Properties predicted by machine learning (not first-principles results)

ML-r²SCAN+rVV10 run on C₁₂H₉Br₃N₂Zn in P-1 finished: G-modulus = 5.3 GPa
ML-r2SCAN run on Cu3AuSn in P6/mmm finished: G-modulus = 32.7 GPa
ML-r²SCAN+rVV10 run on Al₆AsP₅ in C2 finished: G-modulus = 49.0 GPa
ML-r2SCAN run on BaAu2ZnGa in I-4m2 finished: G-modulus = 13.6 GPa
ML-r²SCAN+U+rVV10 run on C2H6MgO6 in P21/c finished: G-modulus = 14.8 GPa
ML-r2SCAN run on GdVC₂ in Pnma finished: G-modulus = 95 GPa
ML-r²SCAN+U run on BaMn₂O(PO₄)₂ in C2 finished: G-modulus = 32.0 GPa
ML-r2SCAN run on SrYAlHfO6 in Pc finished: G-modulus = 102 GPa
ML-r²SCAN+rVV10 run on Cu₃Si₁₂P₄Ir₄Pd in R3 finished: G-modulus = 68 GPa
ML-r2SCAN run on TiRh3Sn2 in Cmmm finished: G-modulus = 53 GPa
ML-r2SCAN run on potassium fluoride in P6₃/mmc finished: G-modulus = 16.3 GPa
ML-r²SCAN+rVV10 run on C₁₃H₁₂ScN₃O₃ in P-1 finished: G-modulus = 7.4 GPa
ML-r²SCAN+rVV10 run on CaPSe₂Cl in C2/m finished: G-modulus = 10.9 GPa
ML-r²SCAN+rVV10 run on Mg₄Cd₃BeSe₈ in P222₁ finished: G-modulus = 18.4 GPa
ML-r²SCAN+U run on Ca4TiO5 in R-3 finished: G-modulus = 85 GPa
ML-r²SCAN+rVV10 run on EuCd2Sb2 in Ibam finished: G-modulus = 18.7 GPa